Output of a DFT surrogate for materials that may not exist

With an ML model of a learned potential, we obtain for Se-As-Ga glass (20 at.% As and 9 at.% Ga, balance Se) a dens. of 4.32 g/cc.